Machine-learning estimates, not calculations

[surrogate DFT-HSE06] antiferrodistortive SrTiO₃, vacancy–nitrogen defect pair (V(Sr)–N(O)): pair binding energy (energy released on pairing) for (N(O)-V(Sr))²⁺ from N(O)⁴⁺ + V(Sr)²⁻ = 1.35 eV
[ML-estimated DFT-HSE06] wurtzite AlN (P6₃mc), iron–carbon defect pair (Fe(Al)–C(N)): pair binding energy (energy released on pairing) for (C(N)-Fe(Al))⁻ from C(N)⁻ + Fe(Al)⁰ = 0.36 eV
[estimated DFT-HSE06] hexagonal La₂O₃ (P3̄m1), yttrium–indium defect pair (Y(La)–In(La)): pair binding energy (energy released on pairing) for neutral defects = 0.13 eV
[surrogate DFT-HSE06] cubic CaF₂, niobium–indium defect pair (Nb(Ca)–In(Ca)): pair binding energy (energy released on pairing) for neutral defects = 0.8 eV
[surrogate DFT-HSE06] ordered Hf₀.₅Zr₀.₅O₂ (Pc), silicon–phosphorus defect pair (Si(Zr)–P(O)), alloy in an ordered configuration: pair binding energy (energy released on pairing) for E_F = E_v + E_g/2 = 1.58 eV
[surrogate DFT-HSE06] baddeleyite-type HfO₂, vacancy–lithium defect pair (V(O)–Li(Hf)): pair binding energy (energy released on pairing) for (Li(Hf)-V(O))⁺ from Li(Hf)⁻ + V(O)²⁺ = 1.75 eV
[surrogate DFT-HSE06] diamond-cubic Ge (Fd3̄m), lithium–hydrogen defect pair (Liᵢ–Hᵢ): pair binding energy (energy released on pairing) for (Hᵢ-Liᵢ)⁰ from Hᵢ⁻ + Liᵢ⁺ = 0.92 eV
[ML-estimated DFT-HSE06] zincblende GaAs (F4̄3m), tin–aluminum defect pair (Sn(Ga)–Al(Ga)): pair binding energy (energy released on pairing) for E_F = E_v + E_g/2 = -0.01 eV
[surrogate DFT-HSE06] 2H-WSe₂, zirconium–germanium defect pair (Zr(W)–Ge(W)): pair binding energy (energy released on pairing) for (Ge(W)-Zr(W))⁰ from Ge(W)⁰ + Zr(W)⁰ = 0.12 eV
[ML-DFT-HSE06] cassiterite (SnO₂), lithium–nitrogen defect pair (Liᵢ–N(O)): pair binding energy (energy released on pairing) for (N(O)-Liᵢ)⁺ from N(O)⁰ + Liᵢ⁺ = 0.01 eV
[surrogate DFT-HSE06] diamond cubic Si, nitrogen–potassium defect pair (Nᵢ–Kᵢ): pair binding energy (energy released on pairing) for (Kᵢ-Nᵢ)²⁺ from Kᵢ⁺ + Nᵢ⁺ = 0.27 eV
[ML-predicted DFT-HSE06] zinc-blende GaP (F-43m), In on Ga's site next to O on P's site: pair binding energy (energy released on pairing) for p-type limit, E_F = E_v = 0.37 eV
[estimated DFT-HSE06] 3C-SiC, germanium–germanium defect pair (Ge(Si)–Ge(Si)): pair binding energy (energy released on pairing) for (Ge(Si)-Ge(Si))⁰ from Ge(Si)⁰ + Ge(Si)⁰ = -0.06 eV
[estimated DFT-HSE06] cuprite Cu₂O, cobalt–nitrogen defect pair (Coᵢ–N(O)): pair binding energy (energy released on pairing) for (N(O)-Coᵢ)⁰ from N(O)⁻ + Coᵢ⁺ = 0.96 eV
[ML-predicted DFT-HSE06] alpha-quartz SiO₂, fluorine–copper defect pair (Fᵢ–Cuᵢ): pair binding energy (energy released on pairing) for p-type limit, E_F = E_v = -0.33 eV
[ML-estimated DFT-HSE06] zincblende Si₀.₅Ge₀.₅, platinum–boron defect pair (Pt(Si)–B(Ge)), alloy in an ordered configuration: pair binding energy (energy released on pairing) for (B(Ge)-Pt(Si))⁻ from B(Ge)⁻ + Pt(Si)⁰ = 0.13 eV